Rough figures, taken from calculations and perturbed at random

formula, space group, system, theory, result
InGaZnO4, P2/m, "Li on Zn's site next to Zn on Ga's site, an ordered alloy", approximate HSE06, binding energy (positive if they attract) (Fermi level at the conduction band's bottom) -0.25 eV
3C-SiC, F-43m, Al on Si's site next to a vacancy of C, approximate HSE06, binding energy (positive if they attract) (Al_Si(-1) + v_C(+2) → Al_Si–v_C(+1)) 1.82 eV